# Properties predicted by machine learning for real and hypothetical materials

Formula & Symmetry & Theory & Estimated band gap [eV] \\
\hline
triclinic Cl12Ga2I2Mn2Sc & P1 & ML-HSE06 & 1.0 \\
Sr2Te3Se2N6O6 & P21/c & ML-GW (G0W0 from r²SCAN) & 3.9 \\